# Machine-learning estimates for known or invented materials

ML-r2SCAN gives sodium potassium scandium fluoride (Na2KScF6) (space group #182) an upper limit of the phonon spectrum of 565 cm⁻¹. ML-r²SCAN+U gives BaFe3O(PO4)3 (space group #11) an upper limit of the phonon spectrum of 1226 cm⁻¹. ML-r2SCAN predicts that barium palladium oxide (Ba4PdO6) (space group #167) has an upper limit of the phonon spectrum of 516 cm⁻¹. ML-r2SCAN predicts that Y3SiGe2S3 (space group P4/nmm) has an upper limit of the phonon spectrum of 365 cm⁻¹. ML-r2SCAN gives neodymium aluminum germanide (NdAl2Ge2) (space group #164) an upper limit of the phonon spectrum of 317 cm⁻¹. ML-r2SCAN gives Li4VO4(OH) (space group #62) an upper limit of the phonon spectrum of 3560 cm⁻¹. ML-r²SCAN+U gives strontium cerium plutonium oxide (Sr2CePuO6) (space group #4) an upper limit of the phonon spectrum of 648 cm⁻¹. ML-r2SCAN predicts that Sr3TiSi2O9 (space group #164) has an upper limit of the phonon spectrum of 897 cm⁻¹. ML-r²SCAN+U predicts that francium manganese uranium oxide (Fr2MnU3O11) (space group #65) has an upper limit of the phonon spectrum of 815 cm⁻¹. ML-r²SCAN+rVV10 predicts that Ag2Bi2TeSe3 (space group #1) has an upper limit of the phonon spectrum of 177 cm⁻¹. ML-r2SCAN predicts that K2Sr2La5Sb3Pd2O20 (space group #7) has an upper limit of the phonon spectrum of 744 cm⁻¹. ML-r2SCAN predicts that Sr(OH)I (space group #62) has an upper limit of the phonon spectrum of 3768 cm⁻¹. ML-r2SCAN gives SrCdAsH (space group #186) an upper limit of the phonon spectrum of 1190 cm⁻¹. ML-r²SCAN+rVV10 gives TbSb3Se6 (space group R3m) an upper limit of the phonon spectrum of 220 cm⁻¹. ML-r2SCAN predicts that OPb3 (space group #221) has an upper limit of the phonon spectrum of 329 cm⁻¹. ML-r²SCAN+U predicts that Sr2CuO2(O2) (space group P-1) has an upper limit of the phonon spectrum of 749 cm⁻¹. ML-r2SCAN predicts that calcium chromium sulfide (CaCr2S4) (space group #4) has an upper limit of the phonon spectrum of 401 cm⁻¹. ML-r²SCAN+U predicts that Sr4BeZn7Te4O24 (space group #186) has an upper limit of the phonon spectrum of 894 cm⁻¹. ML-r2SCAN predicts that Cs3Rb2H5S5O20 (space group #2) has an upper limit of the phonon spectrum of 3146 cm⁻¹. ML-r2SCAN predicts that MgSi(BS3)2 (space group #148) has an upper limit of the phonon spectrum of 893 cm⁻¹. ML-r2SCAN predicts that calcium palladium oxide (Ca4PdO6) (space group #167) has an upper limit of the phonon spectrum of 626 cm⁻¹. ML-r2SCAN gives Si3N4 (space group Fd-3m) an upper limit of the phonon spectrum of 1023 cm⁻¹. ML-r²SCAN+rVV10 gives rubidium iron selenide (RbFeSe2) (space group #15) an upper limit of the phonon spectrum of 300 cm⁻¹. ML-r2SCAN gives molybdenum antimonide (MoSb) (space group #109) an upper limit of the phonon spectrum of 254 cm⁻¹.